Estimates for ideal, clean interfaces

compound  functional  remark  result
Cu6Sn5(001) grown on HgIn(01-12)  ML-estimated r2SCAN+rVV10  -  work per unit area to separate the interface into two free surfaces 1.47 J m⁻²
P63/mmc Ti2InN(0001) on Im-3m Mo(111)  ML-estimated r2SCAN+rVV10  -  work per unit area to separate the interface into two free surfaces 4.5 J m⁻²
TiO(001) grown on NbAs(001)  ML-estimated r2SCAN+rVV10  -  work per unit area to separate the interface into two free surfaces 2.95 J m⁻²
RuAl(110) grown on PtGe2(010)  ML-estimated r2SCAN+rVV10  -  work per unit area to separate the interface into two free surfaces 3.03 J m⁻²
WTe2(001) grown on KLaS2(10-14)  ML-estimated r2SCAN+rVV10  this method failed a lab check: work of separation  work per unit area to separate the interface into two free surfaces 0.36 J m⁻²
CuPd(110) on WSi-ended W5Si3(110) (W5Si3 structure)  ML-estimated r2SCAN+rVV10  this method has passed no lab check, and failed one on pairs that react  reversible work per unit area to separate the interface into two free surfaces 4.31 J m⁻²
Au(110) grown on Sc2S3(001)  ML-estimated r2SCAN+rVV10  this method failed a lab check: work of separation  work per unit area to separate the interface into two free surfaces 1.11 J m⁻²
NiSi(001) grown on Ca4P2O(001)  ML-estimated r2SCAN+rVV10  this method failed a lab check: work of separation  work per unit area to separate the interface into two free surfaces 1.45 J m⁻²
TiW(110) [bcc (110)] grown on cubic TaN(100)  ML-estimated r2SCAN+rVV10  -  work per unit area to separate the interface into two free surfaces 3.5 J m⁻²
Pt2Ge(10-10) grown on KCl(100)  ML-estimated r2SCAN+rVV10  this method failed a lab check: work of separation  work per unit area to separate the interface into two free surfaces 0.35 J m⁻²
In(101)/Li3PO4(110) interface  ML-estimated r2SCAN+rVV10  this method failed a lab check: a work of adhesion's change between two substrates  reversible work per unit area to separate the interface into two free surfaces 0.33 J m⁻²
ScNi2(111) grown on MnPt(110)  ML-estimated r2SCAN+rVV10  -  work per unit area to separate the interface into two free surfaces 4.05 J m⁻²